Surrogate-model predictions

crystal & case & method & remark & transition level below conduction band (+1/0) [eV] \\
\hline
Hf0.5Zr0.5O2 in hafnia's polar orthorhombic form, with Hf and Zr in alternate (001) planes & Ca on Zr's site next to Ga on Hf's site & ML-HSE06 & shallow levels aren't counted & 4.85 \\